1. CuSbTe in I41md: ML-r2SCAN+rVV10 ħω_p 1.57 eV
2. C13H14BN3O in Pca21: ML-r2SCAN+rVV10 estimated VBM–CBM gap 3.19 eV
3. NiSi2 on ZnO(10-10): ML-DFT (r2SCAN) interface energy per unit area 0.08 J/m2
4. potassium metaarsenate (KAsO3) in Cmce: ML-DD-r2SCANH with spin-orbit coupling estimated VBM–CBM gap 7.81 eV
5. NaTl2ScF6 in Fm-3m, (111) surface: ML-DFT (r2SCAN) IP 6.31 eV
6. HfTe2/ML WSSe (Se side down) junction: ML-r2SCAN+rVV10 with HSE06 band edges (remark: this method failed a lab check) Schottky barrier height for electrons 1.53 eV
7. hexagonal TiB2(0001)/cubic Ge(100) junction: ML-r2SCAN+rVV10 (remark: this method failed a lab check) W_sep 3.66 J/m2
8. HfZn4Lu2O4S5 in I-4m2: ML-PBE0 (remark: without LO-TO splitting) highest optical phonon frequency at Γ 662 cm-1
9. monolayer α-In2Se3 (octahedral In down) on AuAl2(111): ML-r2SCAN+rVV10 unrelaxed work of separation W_sep 1.39 J/m2
10. PdSe2O5 in C2/c: ML-hybrid DFT (HSE06) electronic contribution to the dielectric constant 3.85
11. amorphous Zr55Ni45 oxynitride with 29% N: ML-r2SCAN+rVV10 (remark: a learned potential made the glass) gravimetric density 5.71 g/cm3
12. amorphous Ge68Ta23Zr9 oxide: ML-r2SCAN+rVV10 (remark: a learned potential made the glass) energy of formation -2.20 eV atom⁻¹
13. WNiLiO4 in Imma, (101) slab: ML-DFT (r2SCAN) IP 3.52 eV
14. Mg2SrP2 in P-3m1: ML-r2SCAN and r2SCAN+rVV10 total (electronic + ionic) dielectric constant 12.5
15. Fe2SnSe2S in I4/mmm: ML-r2SCAN+rVV10 ħω_p 1.18 eV
16. Er2NdLi3Sb2As2 in P-3m1, Li–Nd exchange defect, charge: 0: ML-DFT (r2SCAN) E_f (close antisite pair) 1.96 eV
17. a-Sc0.54Ba0.38B0.08O0.873N0.291: ML-r2SCAN with HSE06's shift (remark: a learned potential made the glass; this method failed a lab check) estimated Tauc gap energy ET 3.38 eV
18. film of cubic LaSn3(100) on tetragonal Sr2TiO4(001), fit 2: ML-r2SCAN+rVV10 with HSE06 band edges (remark: this method failed a lab check) Schottky barrier height for electrons 0.06 eV
19. Mg5AgSb4Pd8 in Ama2: ML-DFT (r2SCAN) ħω_p 4.21 eV
20. Fd-3m ZrW2(100) on Fd-3m Ge(110): ML-r2SCAN+rVV10 (remark: this method failed a lab check) W_sep 3.92 J/m2
21. Al2InAs3 in Cc, As_Al defect: ML-r2SCAN with HSE06 band edges (remark: further charges may be stable) (+/0) donor level above the valence band 1.01 eV
22. Co80Zr7B13 metallic glass: ML-DFT (r2SCAN) (remark: a learned potential made the glass) energy of formation 0.01 eV atom⁻¹
23. a-Ge8As21Sb17Te37Se17: an ML model of a learned potential specific mass 5.26 g/cm3
24. a-(SiO2)0.565(SrO)0.348(Ta2O5)0.087: an ML model of a learned potential specific mass 4.02 g/cm3
25. a-Ge34Sb8Te44S14: an ML model of a learned potential specific mass 5.07 g/cm3
26. MgTi2C in P63/mmc, (0001) surface: ML-DFT (r2SCAN) WF 4.20 eV
27. Al2CuAgS4 in I-42m: ML-DFT (r2SCAN) estimated VBM–CBM gap 1.75 eV
28. monolayer GaTe on MoSi2(110): ML-r2SCAN+rVV10 unrelaxed work of separation W_sep 0.81 J/m2
29. potassium sulphate (K2SO4) in I4/mmm: ML-DFT (r2SCAN) (remark: without LO-TO splitting) highest optical phonon frequency at Γ 1077 cm-1
30. a-HfO2/SiGe gate stack: ML-r2SCAN with hybrid band edges, after melting in r2SCAN (remark: this method failed a lab check) electron tunneling barrier 2.03 eV
31. vacancy-ordered double perovskite Cs2ZrCl6(110)/orthorhombic RuAs2(010) junction, fit 2: ML-r2SCAN+rVV10 (remark: this method failed a lab check) W_sep 0.20 J/m2
32. FeCo3 in P2/m: ML-DFT (r2SCAN) ħω_p 7.24 eV